formula  functional  remark  work of separation (WoS) [J/m²]
orthorhombic Cu2MgSiSe4(010) covered by trigonal BaMg2Bi2(10-11)  ML-r2SCAN+rVV10  this method failed a lab check  0.49
Fm-3m HfN(100) on P63mc CdS(10-10)  ML-r2SCAN+rVV10  this method failed a lab check  1.22
hexagonal Si3N4(10-10) covered by cubic RuTe2(100)  ML-r2SCAN+rVV10  this method failed a lab check  1.27
cubic K3AuO(100) covered by cubic ScNi2(111)  ML-r2SCAN+rVV10  this method failed a lab check  1.91
TiO2(100) (P4_2/mnm) covered by cubic MgAl2O4(111)  ML-r2SCAN+rVV10  this method failed a lab check  1.73
NbSb(001) (I4_1md) covered by hexagonal MoSe2(0001)  ML-r2SCAN+rVV10  this method failed a lab check  1.60
tetragonal SnO2(100) covered by orthorhombic Bi2Al4O9(100)  ML-r2SCAN+rVV10  this method failed a lab check  0.30
cubic Rb2Te(111) covered by trigonal Sc2C(0001)  ML-r2SCAN+rVV10  this method failed a lab check  0.44
Cmcm Sr3Sn2O7(100) on F-43m InP(110)  ML-r2SCAN+rVV10  this method failed a lab check  0.57
tetragonal SmSF(001) covered by triclinic HfZrO4(001) [baddeleyite (001)]  ML-r2SCAN+rVV10  this method failed a lab check  1.59
orthorhombic ScAlO3(100) covered by TiSi2(010) (Fddd)  ML-r2SCAN+rVV10  this method failed a lab check  1.48
orthorhombic CaPtO3(110) covered by orthorhombic BaSiN2(010)  ML-r2SCAN+rVV10  this method failed a lab check  1.52
cubic ScF3(110) covered by triclinic Ca2V2O7(001)  ML-r2SCAN+rVV10  this method failed a lab check  1.22
orthorhombic InPO4(011) covered by cubic Cu(100)  ML-r2SCAN+rVV10  this method failed a lab check  1.31
cubic Cu2O(110) covered by hexagonal Ru(10-11)  ML-r2SCAN+rVV10  this method failed a lab check  2.74
trigonal BaMg2Bi2(0001) covered by hexagonal LaZn5(0001), coincidence cell 2  ML-r2SCAN+rVV10  this method failed a lab check  1.28
tetragonal Zr3GeO8(001) covered by cubic AlP(100)  ML-r2SCAN+rVV10  this method failed a lab check  1.87
hexagonal YCuO2(10-10) covered by tetragonal CaWO4(112)  ML-r2SCAN+rVV10  this method failed a lab check  1.05
monoclinic Bi2In4S9(001) covered by cubic LiBr(100)  ML-r2SCAN+rVV10  this method failed a lab check  0.38
monoclinic BiS2(10-1) covered by tetragonal CaHI(001)  ML-r2SCAN+rVV10  this method failed a lab check  0.26
cubic Si(110) covered by cubic NaCl(110), coincidence cell 3  ML-r2SCAN+rVV10  this method failed a lab check  0.56
orthorhombic Cu3Al(001) covered by tetragonal TeO2(101)  ML-r2SCAN+rVV10  this method failed a lab check  1.36
cubic RuS2(100) covered by trigonal SiO2(10-10)  ML-r2SCAN+rVV10  this method failed a lab check  1.95
cubic BaO(100) covered by cubic Ta(110)  ML-r2SCAN+rVV10  this method failed a lab check  1.44
cubic HoRh(110) covered by cubic ScPdSb(110)  ML-r2SCAN+rVV10  this method failed a lab check  2.64
cubic CdTe(111)B covered by cubic PbF2(111), coincidence cell 3  ML-r2SCAN+rVV10  this method failed a lab check  0.44
rhombohedral B6O(0001) covered by tetragonal Hf3Si2(110)  ML-r2SCAN+rVV10  this method failed a lab check  4.56
P63/mmc MnSb(10-10) on P4/nmm LaOF(100)  ML-r2SCAN+rVV10  this method failed a lab check  0.63
tetragonal CoF2(100) covered by trigonal SnS2(0001)  ML-r2SCAN+rVV10  this method failed a lab check  0.21
orthorhombic Zn2SnO4(100) [spinel (110)] covered by rhombohedral NaErS2(10-11)  ML-r2SCAN+rVV10  this method failed a lab check  1.35
hexagonal MoTe2(0001) covered by cubic ScAl3(111)  ML-r2SCAN+rVV10  this method failed a lab check  0.56
R32 Ni3S2(10-11) on I4/mmm Mn2Au(110), fit 3  ML-r2SCAN+rVV10  this method failed a lab check  2.06